Surrogate-model predictions

## tetragonal V3B2(100) deposited on tetragonal ZrAl3(101)
ML-predicted r2SCAN+rVV10 results
ideal work of separation: 4.25 J/m2

## half-Heusler LiAlGe(110) deposited on cubic PbSe(100)
ML-predicted r2SCAN+rVV10 results
ideal work of separation: 0.72 J/m2

## Al(111)/Bi2O3(010) interface
ML-predicted r2SCAN+rVV10 results
remark: this method failed a lab check: a work of adhesion's change between two substrates
ideal work of separation: 0.97 J/m2

## Pnma ZrPtGe(100) on Im-3m W(111)
ML-predicted r2SCAN+rVV10 results
ideal work of separation: 4.17 J/m2

## rhombohedral KErTe2(0001) deposited on cubic ZnS(111)A
ML-predicted r2SCAN+rVV10 results
ideal work of separation: 0.31 J/m2

## tetragonal Mo2N(100) deposited on cubic BaNbO3(100)
ML-predicted r2SCAN+rVV10 results
ideal work of separation: 3.4 J/m2

## cubic ZrN(100) deposited on orthorhombic Na2PtO2(010)
ML-predicted r2SCAN+rVV10 results
remark: this method failed a lab check: work of separation
ideal work of separation: 1.73 J/m2

## tetragonal TiAlN2(110) [rock salt (100)] deposited on cubic SiC2N4(100)
ML-predicted r2SCAN+rVV10 results
remark: this method failed a lab check: work of separation
ideal work of separation: 1.48 J/m2